Estimates, from a fitted model

Columns: ML-estimated elastic constant C44 [GPa]; ML-estimated bulk modulus B [GPa]
Zn2Si3O8, 90 173
LaSmV2O8, 40 110
Si0.9Ga0.1Ni5.67, 120 204
Ca21Cr8C12N7, 42 84
YbB2O4(OH), 55 104
Ni1.75Co0.25B, 110 241
Ti(WO4)2, 29 79
Mg3Al2Ge3O12, 90 161